Approximate values: calculated results with some random noise added.

The predicted Schottky barrier to the conduction band for a RuO2/GaN (0001) stack (remark: this method failed its lab check), using approximate r2SCAN with HSE06 band edges, is about 0.86 eV.
Within the approximate HSE approximation, the complex binding energy (positive means attraction) for (As_N-F_N)⁰ formed from As_N⁰ + F_N⁰ for As on N's site next to F on N's site in wurtzite GaN (P63mc) takes the value about 1.36 eV.
The approximate r2SCAN with HSE06 band edges result for the Schottky barrier to the conduction band of PtSi on Ge(111) is -0.1 eV.
In the approximate r2SCAN+rVV10 with HSE06 band edges description of P4/nmm LaCuOSe(102) on Pm-3m SrTiO3(100), the conduction band offset Ec(film) − Ec(substrate) is 1.33 eV.
Approximate r²SCAN predicts the energy change on moving the impurity from bulk germanium to the interface for B in place of Ge or Si at the interface of Ge on Si(001) (1.69×10¹⁴ per cm²) to be about 0.1 eV.
What does approximate r²SCAN give for the most negative segregation energy of Na in Ag at 500 K? about -0.2 eV.
As for a defect pair of Y at the Ti position and an O vacancy in anatase TiO2 (remark: Y_Ti–v_O(+1) is lower with its parts further apart), the lowest energy found relative to the nearest-neighbour configuration for defects 4.27 Å apart in charge state +1 with approximate r²SCAN comes out at -0.48 eV.
Turning to the Na0.5Ag0.5SbO3/SrTiO3 interface, coherently strained to (001)-oriented SrTiO3 (remark: this method failed a lab check: barrier for electrons), the approximate dielectric-dependent hybrid + spin-orbit coupling conduction band offset Ec(second layer) − Ec(first layer) amounts to about 1.6 eV.
System: the Al0.75Ga0.25As0.25Sb0.75/InAs interface, coherently strained to (001)-oriented InAs; functional: approximate HSE06 + spin-orbit coupling; valence band offset Ev(first layer) − Ev(second layer): 0.0 eV.
